Neural-network predictions for known or invented materials (not calculations):

formula, space group, case, method, formation energy [eV]
Ca3As2F, "C2/c, #15", "neutral vacancy on the As sublattice (VAs), arsenic chemical potential at its upper limit", ML-r²SCAN, 2.10
GeSb2Te4, "R-3m, #166", "neutral vacancy on the Sb sublattice (VSb), antimony chemical potential at its upper limit", ML-r2SCAN+rVV10, 0.37
LaBiZnO4, "P2_1/m, #11", "neutral vacancy on the O sublattice (VO), oxygen chemical potential at its upper limit", ML-r²SCAN, 3.44
CdInAsS, R3m, "neutral As vacancy, As-rich", ML-r2SCAN+rVV10, 2.68